ML estimates for real and hypothetical materials (not first-principles results)

| compound | symmetry | functional | result |
|---|---|---|---|
| Bi₈Cu₇Se₁₅ (0 0 1) surface | No. 6 | an ML model of the study of adsorption in HSE06+D4 (starting from r2SCAN's structures) | energy of adsorption of OH from the D4-corrected HSE06 hybrid functional 0.61 eV |
| Y₃Ni₆Mg₂ (1 0 0) surface | No. 229 | ML-RPBE | DFT-RPBE adsorption energy E_ads of O -2.58 eV |
| LiRhAl₂ (1 1 0) surface | No. 63 | ML-RPBE | DFT-RPBE adsorption energy E_ads of O -1.53 eV |
| HfNbC₂ (10-14) surface | No. 166 | an ML model of the study of adsorption in HSE06+D4 (starting from r2SCAN+rVV10's structures) | energy of adsorption of sulfur from D4-corrected HSE06 -1.07 eV |